Compound  Functional  Remark  CBM of the second layer relative to the first layer [eV]
InAs/In₀.₂₅Al₀.₅₆₂₅Ga₀.₁₈₇₅As, coherently strained to (001)-oriented In₀.₅₆₂₅Al₀.₄₃₇₅As₀.₃₁₂₅P₀.₆₈₇₅  ML-HSE06 with spin–orbit coupling  this method failed a lab check  0.9
GaSb/In₀.₄₃₇₅Al₀.₅₆₂₅As₀.₇₅P₀.₂₅, coherently strained to (001)-oriented InP  ML-HSE06 with spin–orbit coupling  this method failed a lab check  -0.2
AlAsSb (Sb fraction 0.125)/In₀.₁₂₅Al₀.₄₃₇₅Ga₀.₄₃₇₅Sb, coherently strained to (001)-oriented GaAs  ML-HSE06 with spin–orbit coupling  this method failed a lab check  0.0
SiGe (Ge fraction 0.71875)/SiGe (Ge fraction 0.6875), coherently strained to (110)-oriented GaAs  ML-HSE06 with spin–orbit coupling  this method failed a lab check  0.0
In₀.₁₂₅Al₀.₅₆₂₅Ga₀.₃₁₂₅As/In₀.₃₁₂₅Ga₀.₆₈₇₅As₀.₅Sb₀.₅, coherently strained to (001)-oriented GaAs  ML-HSE06 with spin–orbit coupling  this method failed a lab check  -0.4
In0.4375Ga0.5625As/Al0.3125Ga0.6875As on GaAs0.1875P0.8125(001)  ML-HSE06 with spin–orbit coupling  this method failed a lab check  0.5
Ge/InAlP (In fraction 0.25), coherently strained to (110)-oriented GaAs  ML-HSE06 with spin–orbit coupling  this method failed a lab check  0.0
In0.5625Al0.3125Ga0.125As/Al0.0625Ga0.9375As0.5Sb0.5 on GaSb(110)  ML-HSE06 with spin–orbit coupling  this method failed a lab check  0.1
GaAsSb (Sb fraction 0.25)/HgSSe (Se fraction 0.875), coherently strained to (001)-oriented InP  ML-HSE06 with spin–orbit coupling  this method failed a lab check  -1.0
In₀.₉₃₇₅Ga₀.₀₆₂₅As₀.₅₆₂₅Sb₀.₄₃₇₅/InGaAs (In fraction 0.25), coherently strained to (001)-oriented In₀.₅Ga₀.₅As  ML-HSE06 with spin–orbit coupling  this method failed a lab check  0.0
In0.375Ga0.625As0.5625Sb0.4375/InAs on GaSb(001)  ML-HSE06 with spin–orbit coupling  this method failed a lab check  -0.3
GaAs/SiGe (Ge fraction 0.34375), coherently strained to (001)-oriented Si₀.₇₅Ge₀.₂₅  ML-HSE06 with spin–orbit coupling  this method failed a lab check  -0.3
In₀.₁₈₇₅Al₀.₆₈₇₅Ga₀.₁₂₅P/InGaAs (In fraction 0.5), coherently strained to (001)-oriented GaAs₀.₈₇₅Sb₀.₁₂₅  ML-HSE06 with spin–orbit coupling  this method failed a lab check  -0.3
ZnO/AlGaN (Al fraction 0.875), coherently strained to (0001)-oriented ZnO  ML-HSE06 with spin–orbit coupling  this method failed a lab check  1.4
InAlAs (In fraction 0.625)/InAlAs (In fraction 0.5), coherently strained to (001)-oriented InP  ML-HSE06 with spin–orbit coupling  this method failed a lab check  0.2
Al0.125Ga0.875As/Si0.65625Ge0.34375 on Si0.75Ge0.25(001)  ML-HSE06 with spin–orbit coupling  this method failed a lab check  -0.3
InGaAs (In fraction 0.4375)/AlAsSb (Sb fraction 0.3125), coherently strained to (110)-oriented In₀.₃₁₂₅Al₀.₆₈₇₅As  ML-HSE06 with spin–orbit coupling  this method failed a lab check  0.6
AlSb/AlAsSb (Sb fraction 0.9375), coherently strained to (001)-oriented InAs  ML-HSE06 with spin–orbit coupling  this method failed a lab check  0.0
InGaAs (In fraction 0.125)/AlAsP (P fraction 0.125), coherently strained to (001)-oriented GaAs₀.₇₅Sb₀.₂₅  ML-HSE06 with spin–orbit coupling  this method failed a lab check  0.3
GaAs0.125Sb0.875/MgS0.25Se0.75 on GaAs(110)  ML-HSE06 with spin–orbit coupling  this method failed a lab check  0.4
AlAsP (P fraction 0.375)/GeSn (Sn fraction 0.125), coherently strained to (001)-oriented AlP  ML-HSE06 with spin–orbit coupling  this method failed a lab check  0.1
Al₀.₇₅Ga₀.₂₅As₀.₈₁₂₅P₀.₁₈₇₅/AlGaAs (Al fraction 0.875), coherently strained to (001)-oriented GaAs  ML-HSE06 with spin–orbit coupling  this method failed a lab check  0.0
ZnSeTe (Te fraction 0.3125)/InGaP (In fraction 0.75), coherently strained to (001)-oriented InP  ML-HSE06 with spin–orbit coupling  this method failed a lab check  -0.4
GeSn (Sn fraction 0.0625)/SiGe (Ge fraction 0.65625), coherently strained to (110)-oriented Ge  ML-HSE06 with spin–orbit coupling  this method failed a lab check  0.0